Q: What does ML-r2SCAN give for Li2Ca2FeH8 [Pbam] (remark: without LO-TO splitting)?
A: The top optical phonon is 1724 cm-1.

Task: estimate the ML-r²SCAN and r²SCAN+rVV10 result for SnCuY3Se7 [P6_3, hexagonal].
Answer: static permittivity 16.2

Task: estimate the ML-r²SCAN+rVV10 result for R3m BaTiO3(11-20) on F-43m GaSb(110) (remark: this method failed a lab check).
Answer: work of separation 0.77 J/m²

Task: estimate the ML-r²SCAN+rVV10 with HSE06 band edges result for P212121 Rb2S5(001) on Fd-3m Ge(111).
Answer: valence offset (film less substrate) -1.53 eV

Q: What does ML-r²SCAN+rVV10 with HSE06 band edges give for cubic LaRu$_{2}$ (100) on a corundum-type Mg$_{4}$Nb$_{2}$O$_{9}$ (0001) substrate (remark: this method failed a lab check)?
A: The electron barrier is 0.67 eV.

Q: What does ML-r²SCAN+rVV10 give for a (110) slab of cubic Lu$_{2}$IrAu [Fm$\bar{3}$m]?
A: The surface energy is 1.50 J/m2.

Task: estimate the ML-r²SCAN+rVV10 result for the In (001)/monolayer MoS$_{2}$ contact.
Answer: unrelaxed work of separation 0.43 J/m²

Q: What does ML-r2SCAN give for melt-quenched amorphous aluminum silicon yttrium oxide (Si/(Al+Si+Y) = 0.21, Y/(Al+Si+Y) = 0.1) (remark: a learned potential made the glass)?
A: The static dielectric constant is 8.4.